Machine-learning estimates, not calculations

Q: What does estimated HSE06 give for the Ta_Sn–Ag_Sn complex in rutile O2Sn (P4_2/mnm, no. 136)?
A: The complex binding energy (positive = bound) for Ag_Sn³⁻ + Ta_Sn⁺ -> (Ag_Sn-Ta_Sn)²⁻ is 1.76 eV.

Task: estimate the ML-HSE06 result for the F_i–Va_Ga complex in zinc-blende GaSb.
Answer: complex binding energy (positive = bound) for Fermi energy at mid-gap 0.45 eV

Q: What does ML-HSE06 give for Al on Si's site next to interstitial N in diamond cubic Si (Fd-3m)?
A: The complex binding energy (positive = bound) for Al_Si⁻ + N_i⁺ -> (Al_Si-N_i)⁰ is 1.15 eV.

Q: What does ML-predicted HSE06 give for Fe interstitial migration in monoclinic HfO2 (P2_1/c, no. 14) (monoclinic, neutral charge state)?
A: The migration barrier is 2.3 eV.

Q: What does ML-predicted HSE06 give for the O_i–Cr_C complex in 4H-CSi (P6_3mc, no. 186)?
A: The complex binding energy (positive = bound) for neutral defects is 1.27 eV.

Task: estimate the estimated HSE06 result for the Va_Al–La_Al complex in zinc-blende AlAs (F-43m, no. 216) (remark: shallow levels aren't counted).
Answer: (−/2−) charge transition level above the VBM 1.16 eV

Q: What does ML-HSE06 give for the complex formed by a vanadium interstitial defect and Fe on the Ga site in wurtzite GaN (P6_3mc, no. 186)?
A: The complex binding energy (positive = bound) for Fermi energy at mid-gap is 1.04 eV.

Task: estimate the estimated r2SCAN result for Pt interstitial migration in tetragonal O2Zr (P4_2/nmc, no. 137) (tetragonal, 1+ charge state).
Answer: migration barrier 1.94 eV

Q: What does ML-predicted HSE06 give for the Y_In–B_In complex in ZB InP?
A: The complex binding energy (positive = bound) for Fermi energy at the conduction band edge is 0.12 eV.

Task: estimate the estimated r2SCAN result for Pt migration by the interstitial mechanism in BeO (P63mc) (wurtzite, charge 0).
Answer: migration barrier 0.85 eV

Q: What does ML-predicted HSE06 give for the Si_i–N_O complex in sinoite (N2OSi2) (remark: shallow levels aren't counted)?
A: The (−/3−) charge transition level below the CBM is 0.61 eV.

Task: estimate the surrogate HSE06 result for Ti on Hf's site next to Zn on Zr's site in HfZrO4 (Pc) (an ordered alloy) (remark: shallow levels aren't counted).
Answer: (+/0) charge transition level above the VBM 0.63 eV

Task: estimate the estimated HSE06 result for the Ni_In–Ca_In complex in bixbyite In2O3 (Ia-3, no. 206).
Answer: complex binding energy (positive = bound) for Fermi level at the host's own trapped hole's level 0.49 eV

Task: estimate the ML-predicted HSE06 result for the Y_Zn–N_O complex in monoclinic GaInO4Zn (P2/m, no. 10) (ordered alloy) (remark: shallow levels aren't counted).
Answer: (6+/5+) charge transition level above the VBM 0.14 eV

Q: What does estimated HSE06 give for Mg on B's site next to Ti on B's site in h-BN (P63/mmc)?
A: The complex binding energy (positive = bound) for Mg_B⁻ + Ti_B⁰ -> (Mg_B-Ti_B)⁻ is 0.66 eV.

Q: What does ML-estimated r2SCAN give for P interstitial migration in cubic ordered Si0.5Ge0.5 (F-43m, no. 216) (ordered zinc-blende, 3+ charge state)?
A: The migration barrier is 1.18 eV.

Task: estimate the estimated HSE06 result for the Zr_Zn–P_O complex in wurtzite OZn (P6_3mc, no. 186).
Answer: complex binding energy (positive = bound) for Fermi energy at the conduction band edge 1.22 eV

Task: estimate the ML-HSE06 result for the Li_i–Fe_i complex in ZB AsGa.
Answer: complex binding energy (positive = bound) for Fe_i⁰ + Li_i⁺ -> (Fe_i-Li_i)⁺ 0.14 eV

Task: estimate the ML-HSE06 result for the Na_i–Ba_Al complex in theta-Al2O3 (remark: shallow levels aren't counted).
Answer: (2+/+) charge transition level below the CBM 5.91 eV

Task: estimate the ML-estimated HSE06 result for the Cr_i–As_Si complex in alpha-quartz O2Si (P3_221, no. 154).
Answer: complex binding energy (positive = bound) for As_Si⁺ + Cr_i⁺ -> (As_Si-Cr_i)²⁺ -0.67 eV

Q: What does ML-estimated HSE06 give for C on O's site next to a vacancy of Ga in β-Ga2O3 (C2/m) (remark: shallow levels aren't counted)?
A: The (+/−) charge transition level below the CBM is 0.76 eV.

Task: estimate the surrogate HSE06 result for the N_i–Mn_Mo complex in molybdenite (MoS2) (P6_3/mmc, no. 194) (remark: shallow levels aren't counted).
Answer: (0/−) charge transition level above the VBM 1.24 eV

Q: What does ML-r2SCAN give for Fe migration by the vacancy mechanism in Ti (P63/mmc) (hcp, on Ti's site, paired with a vacancy of Ti)?
A: The migration barrier is 0.76 eV.

Task: estimate the surrogate HSE06 result for the Ti_W–Re_W complex in tungstenite (S2W) (P6_3/mmc, no. 194) (remark: shallow levels aren't counted).
Answer: (0/−) charge transition level above the VBM 0.19 eV